{"compound": "AuPb2 on H-terminated diamond(110)", "method": "ML-r2SCAN with HSE06 band edges", "remark": "this method failed a lab check", "Schottky barrier to the conduction band [eV]": 4.91}
{"compound": "HfSi2 deposited on c-BN(110)", "method": "ML-r2SCAN with HSE06 band edges", "remark": "this method failed a lab check", "Schottky barrier to the conduction band [eV]": 2.76}
{"compound": "MoIr deposited on SiGe(110)", "method": "ML-r2SCAN with HSE06 band edges", "remark": "this method failed a lab check", "Schottky barrier to the conduction band [eV]": 0.72}
{"compound": "NbPt2 deposited on ZnO(000-1)", "method": "ML-r2SCAN with HSE06 band edges", "remark": "this method failed a lab check", "Schottky barrier to the conduction band [eV]": 0.41}